Values estimated by a neural network for real and hypothetical materials (not first-principles results)

- BaSrRe2O6 (space group P42/nmc): ML-HSE06 E(lowest non-FM order) − E(FM) -344 meV per magnetic atom